Ti2SiSn (space group P4/mmm) was studied in ML-r2SCAN meta-GGA, where its G equals 53 GPa. Within ML-r2SCAN meta-GGA, the Ga_Si + Si_Ga antisite pair in Ga4SiO8 (space group P3m1) (charge: 0) is found to have a formation energy of a close antisite pair of -0.04 eV. Within ML-r2SCAN meta-GGA, AlAu on amorphous Al2O3 with 2 O/nm² between them (remark: a learned potential made the glass; this method failed a lab check) is found to have an eWF of 4.13 eV. Within ML-r2SCAN meta-GGA, amorphous SiO2/HfO2 with a mixed-oxide dipole layer (50% In, 50% U) (remark: a learned potential made the glass; this method failed a lab check; the HfO2 is largely crystalline) is found to have a gate threshold voltage shift of -0.130 V. Within ML-r2SCAN+rVV10, averaged at 300 K, MgMo6O12 (magnesium molybdenum oxide) (space group R-3) is found to have a mean hole effective mass mh* of 6.8 m0. BaxPb1−xZrO3 (x = 0.5)/SrHfxSn1−xO3 (x = 0.75), strained to Y0.5Bi0.5LuO3 (001) was studied in an ML model of a dielectric-dependent hybrid + spin-orbit coupling (remark: this method failed a lab check), where its valence band step from SrHf0.75Sn0.25O3 to Ba0.5Pb0.5ZrO3 equals 1.04 eV. a Zr2Ni/InGaAs2 (001) stack was studied in ML-r2SCAN meta-GGA, where its γ_int equals -0.62 J/m². the interface between Sr (111) and CaF2 (110) (fluorite type) was studied in ML-r2SCAN+rVV10 with HSE06 band edges, where its n-type SBH equals 1.80 eV. Within ML-r2SCAN+U, Mg2FeGaAl2O8 (space group P3m1) (remark: without LO-TO splitting) is found to have a highest optical phonon frequency at Γ of 780 cm⁻¹. Within ML-r2SCAN+rVV10, amorphous 51WO3–49SiO2 (mol%) (remark: a learned potential made the glass) is found to have a ΔE_form of -2.51 eV atom⁻¹. Interstitial nitrogen in Ca5Ge2N6 (space group C2/c) was studied in ML-r2SCAN with HSE06 band edges (remark: further charges may be stable), where its transition level ε(0/-) measured from the VBM equals 1.81 eV. Within ML-r2SCAN meta-GGA, Co86Si10Nb4 glass (remark: a learned potential made the glass) is found to have a ΔE_form of 0.02 eV atom⁻¹.